These calculated values have been blurred a little, so none is exact

Crystal; Symmetry; System; Functional; Remark; Result
monoclinic HfO2; P21/c; O atom at an interstitial site beside interstitial H; approximate HSE06; -; +2/+1 ionization level above the VBM 1.1 eV
HfSiO4; -; interstitially diffusing Ru with charge +2, zircon-type; approximate r2SCAN; "At the highest saddle the closed shell isn't the lowest electronic state; If the spin changes on the way, to 2 unpaired electrons, the barrier in r2SCAN could be as low as 1.84 eV; If the spin changes on the way, to 2 unpaired electrons, the barrier in HSE06 could be as low as 1.96 eV"; hopping barrier for long-range diffusion (along [0 0 1]) 2.33 eV
ZrSiO4; I41/amd; interstitial Ge atoms carrying total charge +4, zircon-type; approximate r2SCAN; r2SCAN's barrier changed by +0.51 eV from the smaller supercell to the larger, so it may not be converged in the cell's size; activation energy for migration (along [0 0 1]) 1.43 eV
wurtzite GaN; P63mc; single Ga vacancy immediately neighbouring one P atom in place of a host N atom; approximate HSE06; P_N–v_Ga can rearrange into a lower defect; defect-pair binding energy for P_N(0) + v_Ga(-1) → P_N–v_Ga(-1) 2.19 eV
GeO2; P3121; migration of interstitial sulfur, α-quartz, charge +2; approximate r2SCAN; -; long-range migration barrier (in all three dimensions) 1.32 eV
sapphire (Al2O3); -; nearest-neighbor pair of substitutional Ge on the Al sublattice and C in place of one O atom; approximate HSE06; -; binding energy (positive if they attract) (C_O(-2) + Ge_Al(+1) → C_O–Ge_Al(-1)) 2.99 eV
h-BN; P63/mmc; complex of the Mg_B substitutional defect and the N-on-B substitution at nearest-neighbour separation; approximate HSE06; -; CBM-referenced depth of ε(+2/+1) 5.68 eV
C; Fd-3m; Al_C-C_i complex; approximate HSE06; Al_C–C_i(+2) has rearranged away from the named sites; ε(+2/0) above the valence band maximum 1.69 eV
zinc-blende GaAs; -; Ga_As-Zn_Ga pair; approximate HSE06; -; reaction energy gain for Ga_As(0) + Zn_Ga(-1) → Ga_As–Zn_Ga(-1) 0.58 eV
bulk 2H-MoS2; -; C replacing a S atom next to P in place of one S atom; approximate HSE06; -; defect-pair binding energy for C_S(0) + P_S(-1) → C_S–P_S(-1) 0.3 eV
bixbyite Sc2O3; -; vacancy left by a missing Sc atom next to the O monovacancy; approximate HSE06; "the host may rearrange around v_O–v_Sc(+2); the host may rearrange around v_Sc(+2); a lower state of v_Sc(+2) may be missing"; binding energy (Fermi level at the host's own trapped hole's level) 0.21 eV
4H-silicon carbide; -; Si on the C site paired with substitutional vanadium on the Si site; approximate hybrid DFT (HSE06); -; trap depth E_c − E_t (2+/+) 2.5 eV
β-Ga2O3; -; Ge at a Ga site paired with Ti replacing a Ga atom; approximate HSE06; -; binding energy when E_F lies at the host's own trapped hole's level -0.45 eV
rock-salt MgO; -; Ga on Mg's site next to Ga on Mg's site; approximate HSE06; -; +2/0 level, VBM-referenced 5.28 eV
TiN; -; C atom at an interstitial site, rock-salt; approximate r2SCAN; -; energy barrier for diffusion (excluding formation) (in all three dimensions) 1.88 eV
CuAu-type InGaAs2; -; nearest-neighbour configuration of an empty In lattice site and substitutional S on the As site, an ordered alloy; approximate HSE06; -; (0/-1) level measured from the valence band maximum 0.57 eV
wurtzite AlN; -; Ga_Al substitution paired with Hf on the Al site; approximate HSE06; -; binding energy with the Fermi level at the valence band's top 0.34 eV
germanium; -; S_Ge substitutional defect with the In-on-Ge substitution as its nearest neighbour; approximate HSE06; -; stabilization energy of the pair in In_Ge(-1) + S_Ge(+1) → In_Ge–S_Ge(0) 0.97 eV
α-quartz SiO2; -; nearest-neighbour pair of Zr substituting for Si and the K_i defect; approximate HSE06; "the host may rearrange around Zr_Si–K_i(-1); Zr_Si–K_i(-1) may not be converged; the host may rearrange around K_i(-1)"; complex binding energy, Zr_Si(0) + K_i(-1) → Zr_Si–K_i(-1) 0.25 eV
hexagonal La2O3; P-3m1; Al_La-Sr_La complex; approximate HSE06; -; transition level above valence band (0/-1) 0.67 eV
monoclinic ZrO2; -; first-neighbour pair formed by the Y_Zr substitutional defect and one Cl atom in place of a host O atom; approximate HSE06; -; neutral complex dissociation energy 4.81 eV
rutile SnO2; -; extra, interstitial hydrogen atom beside a missing tin atom; approximate HSE06; "v_Sn–H_i(+1) can rearrange into a lower defect; the host may rearrange around v_Sn–H_i(+1); v_Sn–H_i can rearrange into a lower defect; v_Sn(0) can rearrange into a lower defect; the host may rearrange around v_Sn(0); v_Sn can rearrange into a lower defect"; equilibrium binding energy at the valence band's top 1.56 eV
HfZrO4; Pc; F_O-Y_Zr complex, an ordered alloy; approximate HSE06; -; binding energy of the neutral pair 4.8 eV